rhombohedral NiS(11-20)/rhombohedral AgScO2(01-12) interface by ML-r²SCAN+rVV10 with HSE06 band edges (remark: this method failed a lab check) => φBn 1.9 eV